These calculated values have been blurred a little, so none is exact

* zinc-blende InP (space group F-43m), Mg on In's site next to a vacancy of P: approximate HSE06 hybrid DFT binding energy of the complex (positive means attraction) for E_F = E_v + E_g/2 0.81 eV
* 4H-silicon carbide, O_C–Nᵢ complex: approximate HSE06 hybrid DFT (remark: O_C–N_i(0) can rearrange into a lower defect; O_C–N_i can rearrange into a lower defect; N_i can rearrange into a lower defect) binding energy of the complex (positive means attraction) for neutral pair from neutral constituents 3.1 eV